Estimates from a network trained on simulations for known or invented materials (not simulated directly).

## PtGa2 contact to AlGaSb2(110)
ML-DFT-r2SCAN results
interfacial energy σ: 0.57 J/m2

## LaMn2SiC in Cmcm
ML-DFT-r2SCAN results
elastic shear modulus: 70 GPa